Learned estimates of DFT results for known or invented materials:

crystal & theory & remark & density [g/cm3] \\
\hline
amorphous 45.9Ga₂O₃·36.1TiO₂·18In₂O₃ & ML-r2SCAN+rVV10 & a learned potential made the glass & 5.33 \\
amorphous Hf44Co30Si26 oxide & ML-r2SCAN+rVV10 & a learned potential made the glass & 6.51 \\
amorphous B61La39 oxide & ML-r2SCAN+rVV10 & a learned potential made the glass & 4.38 \\
amorphous 64.9ZrO₂·27.7La₂O₃·7.4Y₂O₃ & ML-r2SCAN+rVV10 & a learned potential made the glass & 5.77 \\
a-Hf₀.₆La₀.₄O₀.₅₂₂N₀.₈₅₂ & ML-r2SCAN+rVV10 & a learned potential made the glass & 8.26 \\
a-Ge₆Si₅₀S₄₄ & ML-r2SCAN+rVV10 & a learned potential made the glass & 2.25 \\
a-Si₀.₅₈Al₀.₃₅Ca₀.₀₇O₁.₄₅₇N₀.₁₉₉ & ML-r2SCAN+rVV10 & a learned potential made the glass & 2.65 \\
amorphous Hf40Ni31Zn20Si9 oxide & ML-r2SCAN+rVV10 & a learned potential made the glass & 7.34 \\
amorphous Si71Na21Ti8 oxide & ML-r2SCAN+rVV10 & a learned potential made the glass & 2.38 \\
amorphous Zn56Ga17Sn16P11 oxide & ML-r2SCAN+rVV10 & a learned potential made the glass & 5.33 \\
amorphous In16Ge8Se47Te29 & ML-r2SCAN+rVV10 & a learned potential made the glass & 5.22 \\
amorphous Bi63Ta37 oxide & ML-r2SCAN+rVV10 & a learned potential made the glass & 8.45 \\